| compound | method | remark | conduction-edge offset (barrier for electrons) [eV] |
|---|---|---|---|
| a-Zr0.7Dy0.3O1.13N0.48 on top of 4H-SiC | ML-r2SCAN with hybrid band edges | a learned potential made the glass; this method failed a lab check; 4f levels left out | -0.3 |